Estimates for ideal, clean interfaces

Crystal	Functional	Ideal work of separation [J m-2]
Fm-3m HfN(100) on Fd-3m LuIr2(100)	surrogate r²SCAN+rVV10	3.16